ML estimates for known or invented materials

With ML-r²SCAN, we obtain for Sr2BiInSe5 in Cmc21 an ε∞ (r2SCAN) of 7.69.

With ML-r2SCAN+rVV10 with HSE06 band edges, we obtain for an indium-on-aluminum antisite (In_Al) in ordered In₀.₁₂₅Al₁.₈₇₅CS in No. 5 (at the defect's most favorable μ limit) (remark: further charges may be stable) a ΔHf (EF = E_VBM + Eg/2) of 0.79 eV.

Calculations on Cd (0001) deposited on M′-fergusonite-type YTaO₄ (010) with ML-r2SCAN+rVV10 (remark: this method failed a lab check) yield a W_sep of 0.41 J m⁻².

Calculations on Pn-3m SiC2N4(100) on I-42m Cu2WS4(001) with ML-r2SCAN+rVV10 with HSE06 band edges yield a hole barrier from the film into the substrate of -1.03 eV.

With ML-r2SCAN+rVV10, we obtain for the Mo (111)/1L-WS₂ contact an energy per unit area to separate the interface into unrelaxed slabs of 1.58 J m⁻².

Calculations on Y(0001) on C(111) (diamond structure) with ML-r2SCAN+rVV10 with HSE06 band edges yield a barrier height ΦBn of 3.88 eV.

Calculations on Y₀.₉Nb₀.₁Ox glass with ML-r2SCAN+rVV10 (remark: a learned potential made the glass) yield a ρ of 5.15 g/cm3.

With ML-r2SCAN with HSE06 band edges, we obtain for a film of PdTe₂ on Ge (110) (remark: this method failed a lab check) a barrier height ΦBn of 0.57 eV.

Calculations on Hf₀.₆₃Al₀.₃Si₀.₀₇O₁.₈₅ glass with ML-r2SCAN with HSE06's shift (remark: a learned potential made the glass; this method failed a lab check) yield a predicted E_Tauc of 5.68 eV.

With ML-HSE, we obtain for a nitrogen atom occupying a sulfur lattice site (N_S) in NdKS₂ in No. 166 (remark: further charges may be stable; 4f levels left out) an acceptor ionization energy (0/−1) of 1.00 eV.

Calculations on TiU₂Hf₂C₃ (110) in No. 66 with ML-r²SCAN yield a surface energy per unit area of 2.01 J m⁻².

With ML-r2SCAN+rVV10, we obtain for Sn₄Co₄MgCa₃ (101̄1) in No. 164 a surface energy per unit area of 1.02 J m⁻².

With ML-r2SCAN0, we obtain for V₉O₂₅P in No. 82 (remark: without LO-TO splitting) an ω_max(Γ) of 1204 1/cm.

With ML-r2SCANh, we obtain for CrGdCaSrO₆ in No. 7 (remark: without LO-TO splitting) an ω_max(Γ) of 756 1/cm.

With ML-r2SCAN+rVV10, we obtain for Mo₇Se₁₂ in No. 12 a ΔHf of -0.65 eV per atom.

With ML-r2SCAN+rVV10, we obtain for Ca₃MgSe₄ (110) in No. 215 a surface energy per unit area of 0.61 J m⁻².

Calculations on amorphous Ga27Si8Se50Te15 with ML-r2SCAN+D3 (remark: a learned potential made the glass) yield a formation energy per atom of -0.42 eV per atom.

With ML-r²SCAN, we obtain for TmSeO₃Cl in No. 62 (remark: without LO-TO splitting) an ω_max(Γ) of 890 1/cm.

Calculations on an oxygen interstitial (Oᵢ) in Bi₂Sr₂O₅ in No. 14 (at the defect's most favorable μ limit) with ML-r2SCAN with HSE06 band edges (remark: further charges may be stable) yield a ΔHf (EF = E_VBM + Eg/2) of 0.98 eV.

Calculations on ZnPtTi₂ in No. 139 with ML-r²SCAN yield a plasma energy of 4.38 eV.

With ML-r²SCAN, we obtain for a film of OsO₂ on β-Ga₂O₃ (2̄01) an interface energy of 1.00 J m⁻².

With ML-r2SCAN with HSE06 band edges, we obtain for AuPb3 on AlN(000-1) (remark: this method failed a lab check) a barrier height ΦBn of 3.66 eV.

With ML-r²SCAN, we obtain for Pt₂RhLa₄ in No. 12 a predicted bandgap energy of 0.00 eV.

Calculations on YIr(CN)4 in I4/m with ML-r²SCAN yield an average lattice thermal conductivity κL at 300 K without isotope scattering (Boltzmann transport equation, r2SCAN) of 2.29 W/m-K.

With ML-r2SCAN+rVV10, we obtain for Se₀.₇₅S₀.₁₅In₀.₁ glass (remark: a learned potential made the glass) a ρ of 4.25 g/cm3.

Calculations on Sc₅LiS₈ in No. 54 with ML-DD-r2SCANH with spin-orbit coupling yield a predicted bandgap energy of 2.79 eV.

With an ML model of the study of adsorption in HSE06+D4 (starting from r2SCAN's structures), we obtain for the (102) surface of YZr2Fe2As2Pt in Pmmn an adsorption energy of sulfur from HSE06 with the D4 dispersion correction of -3.24 eV.

Calculations on an AlₓGa₁₋ₓSb (x = 0.3125)/InₓGa₁₋ₓAs (x = 0.375) heterostructure grown on InP(110) with ML-HSE06 + spin-orbit coupling (remark: this method failed a lab check) yield an electron barrier from the first layer into the second layer of -0.77 eV.

Calculations on an Al₀.₈₁₂₅Ga₀.₁₈₇₅As₀.₀₆₂₅Sb₀.₉₃₇₅/InP heterostructure grown on InAs(001) with ML-HSE06 + spin-orbit coupling (remark: this method failed a lab check) yield an electron barrier from the first layer into the second layer of -0.93 eV.

With ML-r2SCAN+rVV10, we obtain for Zr₃WTe₂Se₂S₄ in No. 156 (remark: without LO-TO splitting) an ω_max(Γ) of 356 1/cm.

With ML-r2SCAN+rVV10, we obtain for CdGe9Te8Se5 in P-1 an average linear thermal expansion coefficient at 300 K of 14.3 ppm/°C.

With ML-r²SCAN, we obtain for CoSr₃P₁₂H₈N₂₇ in No. 2 an effective mass of electrons of 25.3 m₀.